Estimated by a model fitted to DFT

{"compound": "monoclinic HfO2", "system": "Ta dopant on a Hf site neighboring Co in an interstitial position", "method": "ML-DFT-HSE06", "remark": "shallow levels aren't counted", "E(+/0) - E_VBM [eV]": 4.29}
{"compound": "c-BN", "system": "Sc dopant on a B site neighboring a missing B atom", "method": "estimated DFT-HSE06", "remark": "shallow levels aren't counted", "E(2-/3-) - E_VBM [eV]": 3.74}